Output of a DFT surrogate for real and hypothetical materials.

At the ML-r²SCAN level, MnLa4 (I4/mmm) shows a CIELAB lightness of 83.

According to ML-r²SCAN, NiSrAs (I4_1md) has a CIELAB lightness of 74.

At the ML-r²SCAN level, ordered Al0.4Ga0.6CuRh3 (P3m1) shows a CIELAB lightness of 85.

According to ML-r²SCAN, GdNbRu2 (P4/mmm) has a CIELAB lightness of 79.

At the ML-r²SCAN level, AuRu5Cr2Si2 (P4_2/nnm) shows a CIELAB lightness of 81.

At the ML-r2SCAN+rVV10 level, La6Ce12SiSn2Te15 (C2/m) shows a CIELAB lightness of 60.

At the ML-r²SCAN level, BaSr6Ta2 (C2/m) shows a CIELAB lightness of 78.

At the ML-r2SCAN+rVV10 level, MoTa3S8 (P6_3/mmc) shows a CIELAB lightness of 63.

According to ML-r²SCAN, In6PtIr2 (P6/mmm) has a CIELAB lightness of 73.

According to ML-r²SCAN, Ti4InTe8 (P6_3/mmc) has a CIELAB lightness of 67.

At the ML-r2SCAN+rVV10 level, CsPa6Te2 (Pbam) shows a CIELAB lightness of 79.

According to ML-r²SCAN, Au12Ba7B12 (R-3m) has a CIELAB lightness of 71.

According to ML-r²SCAN, Pd3TiSi4 (Pm) has a CIELAB lightness of 77.

At the ML-r2SCAN+rVV10 level, BaSr2Al2 (Cmc21) shows a CIELAB lightness of 75.

According to ML-r2SCAN+rVV10, Ca2CCu (R3m) has a CIELAB lightness of 69.

According to ML-r²SCAN, Co2YAs2 (P4/nmm) has a CIELAB lightness of 73.

At the ML-r²SCAN level, PtMgSc (I4mm) shows a CIELAB lightness of 78.

According to ML-r²SCAN, Zr2Hf6C (Fm-3m) has a CIELAB lightness of 77.

According to ML-r²SCAN, Au4PdZn5 (P4/mmm) has a CIELAB lightness of 86.

According to ML-r²SCAN, Zn3Ga10Si3Tc3Ag (P1) has a CIELAB lightness of 77.

At the ML-r²SCAN level, TiPt3Ba2Ge4 (Amm2) shows a CIELAB lightness of 76.

According to ML-r²SCAN, ScYHf2 (C2/m) has a CIELAB lightness of 79.

At the ML-r2SCAN+rVV10 level, AlAgSb2 (P2/m) shows a CIELAB lightness of 76.

At the ML-r²SCAN level, In2Rh3Zn2 (R-3m) shows a CIELAB lightness of 81.